Surrogate-model predictions

{"compound": "monoclinic HfO2", "space_group": "P21/c", "system": "Na on Hf's site next to Sn on Hf's site", "method": "estimated HSE06", "pairing energy for Na_Hf^-3 + Sn_Hf^-2 → (Na_Hf-Sn_Hf)^-5 (positive = bound) [eV]": -0.96}
{"compound": "Si", "system": "complex of interstitial cobalt and interstitial fluorine", "method": "ML-predicted HSE06", "pairing energy for Co_i^+1 + F_i^+1 → (Co_i-F_i)^+2 (positive = bound) [eV]": -0.14}
{"compound": "β-Ga2O3", "space_group": "C2/m", "system": "Te on O's site next to a vacancy of Ga", "method": "estimated HSE06", "pairing energy for E_F at midgap (positive = bound) [eV]": 4.68}
{"compound": "theta-Al2O3", "system": "complex of a strontium atom occupying an aluminum lattice site and interstitial fluorine", "method": "ML-estimated HSE06", "pairing energy for E_F at midgap (positive = bound) [eV]": 0.2}